Formula  Symmetry  System  Theory  γ_surf [J/m²]
Rh8CuAg15  Cm  (001) surface  ML-r2SCAN+rVV10  1.27
Ca5Cd4V6O24  C2  (311) surface  ML-r²SCAN  0.75
Sc2ZnO4  C2/m, #12  (111) facet  ML-r²SCAN  0.95
Fe2MgO4  C2/m, #12  (010) facet  ML-r²SCAN  1.30
Cu2PtSn2O8  C2/m, #12  (40-3) facet  ML-r²SCAN  1.01
Lu2OCl4  Pnna  (210) surface  ML-r²SCAN  0.29
Nd8AuGa7O24  P-1  (011) surface  ML-r²SCAN  1.31
TiMn4NbFe2Sn6  P-6m2, #187  (11-21) facet  ML-r²SCAN  1.08
Ba2SrNiNb2O9  P-3m1, #164  (01-11) facet  ML-r²SCAN  1.12
V8MoTc2  C2/m  (51-1) surface  ML-r²SCAN  3.05
Sn2P  P63/mmc  (0001) surface  ML-r2SCAN+rVV10  0.39
BaCr2Te4  P2/c, #13  (011) facet  ML-r²SCAN  0.38
Ta4BP3  Cmcm, #63  (101) facet  ML-r²SCAN  1.94
B2O3  Cmcm  (001) surface  ML-r2SCAN+U  0.07
Ag2Al3  R-3m, #166  (11-23) facet  ML-r²SCAN  0.86
CaCo2Ga2  I4/mmm  (103) surface  ML-GGA-PBEsol  1.29